formula; space group; theory; remark; result
CsF(100)/Mg2V2O7(001) stack; -; ML-r2SCAN+rVV10 with HSE06 band edges; -; valence band discontinuity ΔEv (positive if higher in the film) -0.65 eV
HfSiO4 with a Fe3Cd overlayer, with 7 O/nm² at the interface; -; ML-r2SCAN; "a learned potential made the glass; this method failed a lab check"; effective metal work function 4.83 eV
amorphous Si35Al31Ta22Y12 oxide; -; ML-r2SCAN; a learned potential made the glass; form. energy -3.09 eV/atom
(114)-oriented tetragonal Hg6TcRu surface; No. 139; ML-r2SCAN; -; electron work function 4.29 eV
(0001)-oriented trigonal lanthanum oxysulfide surface; No. 164; ML-r2SCAN+rVV10; -; IP 5.10 eV
monoclinic Rb2PaU2Se6; No. 12; ML-r2SCAN+rVV10; -; ΔHf -1.63 eV/atom
a-As70In26Sn4; -; ML-r2SCAN+rVV10; a learned potential made the glass; elastic modulus 42.8 GPa
tetragonal Ta4Al7; No. 139; ML-r2SCAN; -; bulk modulus B 153 GPa
1L BiOBr contacted by AuIn2(111); -; ML-r2SCAN+rVV10; -; unrelaxed work of separation W_sep 0.28 J/m²
monoclinic Hf2SnO6; No. 12; ML-r2SCAN+U; -; estimated electronic band gap 3.41 eV
SrZr0.75Hf0.25O3/Sr0.5Pb0.5HfO3 heterojunction, (001) orientation, at the in-plane lattice constant of SrTiO3; -; an ML model of a dielectric-dependent hybrid with spin–orbit coupling; this method failed a lab check; valence band discontinuity ΔEv (positive if higher in the first layer) -1.24 eV
cubic Ba2VGa; No. 225; ML-r2SCAN+rVV10; -; bulk modulus B 25.3 GPa